Machine-learning estimates for known or invented materials (not first-principles results).

We ran ML-r2SCAN+U on tetragonal SrCu₄TiO₁₇P₄ (space group P42₁2) (remark: without LO-TO splitting) and found that its top optical phonon is 1173 cm-1.

When TaZn3C3O11 (space group Pca21) is calculated with ML-HSE06 (remark: without LO-TO splitting), the top optical phonon is 1568 cm-1.

We ran ML-r2SCAN on monoclinic Rh₂PtK₂O₆ (space group C2/m) (remark: without LO-TO splitting) and found that its top optical phonon is 569 cm-1.

When rhombohedral Sr₃Sb₂Si₂Se₄ (space group R3̄m) is calculated with ML-r2SCAN+rVV10 (remark: without LO-TO splitting), the top optical phonon is 402 cm-1.

When orthorhombic Sn₂SrO₃ (space group Pnma) is calculated with ML-r2SCAN (remark: without LO-TO splitting), the top optical phonon is 602 cm-1.

We ran ML-r2SCAN+rVV10 on C8H20Cl2MoO6 (space group P3) (remark: without LO-TO splitting) and found that its top optical phonon is 3263 cm-1.

We ran ML-r2SCAN on SrCa2WO6 (space group R3) (remark: without LO-TO splitting) and found that its top optical phonon is 790 cm-1.

We ran ML-r2SCAN+rVV10 on trigonal PbCa₂Br₆ (space group P3̄1m) (remark: without LO-TO splitting) and found that its top optical phonon is 213 cm-1.

We ran ML-r2SCAN+rVV10 on monoclinic SnCr₂Se₅ (space group C2/m) (remark: without LO-TO splitting) and found that its top optical phonon is 286 cm-1.

When hexagonal WZnN₂ (space group P6₃mc) is calculated with ML-r2SCAN (remark: without LO-TO splitting), the top optical phonon is 833 cm-1.

When hexagonal Ir₄Sn₃Ni₈Mg₁₂ (space group P6mm) is calculated with ML-r2SCAN (remark: without LO-TO splitting), the top optical phonon is 330 cm-1.

We ran ML-r2SCAN+rVV10 on orthorhombic Sr₃SnS₄ (space group Cmmm) (remark: without LO-TO splitting) and found that its top optical phonon is 244 cm-1.

When monoclinic Pd₃Ag₂Co₆Cs₄O₁₂ (space group Pm) is calculated with ML-r2SCAN (remark: without LO-TO splitting), the top optical phonon is 764 cm-1.

When monoclinic Co₃H₃C₃N₂ (space group C2/c) is calculated with ML-r2SCAN+rVV10 (remark: without LO-TO splitting), the top optical phonon is 3099 cm-1.

We ran ML-r2SCAN on rhombohedral Mg₂P₂Se₆ (space group R3̄) (remark: without LO-TO splitting) and found that its top optical phonon is 478 cm-1.

We ran ML-r2SCAN on trigonal PdMnRaO₆ (space group P312) (remark: without LO-TO splitting) and found that its top optical phonon is 653 cm-1.

When TbHfN2 (space group R-3m) is calculated with ML-r2SCAN (remark: without LO-TO splitting), the top optical phonon is 555 cm-1.

When La3In2Te12 (space group Ia-3) is calculated with ML-r2SCAN+rVV10 (remark: without LO-TO splitting), the top optical phonon is 170 cm-1.

We ran ML-r2SCAN+rVV10 on monoclinic TiHfS₄ (space group P2/m) (remark: without LO-TO splitting) and found that its top optical phonon is 353 cm-1.

When Ca4Hf2O7F2 (space group P21/c) is calculated with ML-r2SCAN (remark: without LO-TO splitting), the top optical phonon is 743 cm-1.

When cubic lutetium mononitride (space group Fm3̄m) is calculated with ML-r2SCAN (remark: without LO-TO splitting), the top optical phonon is 198 cm-1.

When CsPaAs2 (space group P-3m1) is calculated with ML-r2SCANh (remark: without LO-TO splitting), the top optical phonon is 196 cm-1.

We ran ML-r2SCAN on orthorhombic HfLa₂O₅ (space group Cmc2₁) (remark: without LO-TO splitting) and found that its top optical phonon is 708 cm-1.

When orthorhombic SnZnLi₂Se₄ (space group Pmn2₁) is calculated with ML-r2SCAN (remark: without LO-TO splitting), the top optical phonon is 353 cm-1.